Properties predicted by machine learning for materials that may not exist

Formula & Space group & System & Functional & Remark & Result \\
\hline
MgSnAs$_2$ & I$\bar{4}$2d & interstitial Pt, at the chemical potential limit most favorable to the defect & ML-r2SCAN+rVV10 with HSE06 band edges & further charges may be stable & defect formation energy at mid-gap 2.42 eV \\
SeC2O4 & P4122 & - & ML-r2SCAN+U & - & estimated band-gap energy 3.37 eV \\
NbPt$_2$ on a Ge (110) substrate & - & - & ML-r2SCAN with HSE06 band edges & this method failed a lab check & E$_c$ − E$_F$ at the interface 0.60 eV \\
HfAl4C4 & R-3m & (0001) surface & ML-r2SCAN & - & surface energy per unit area 1.16 J m-2 \\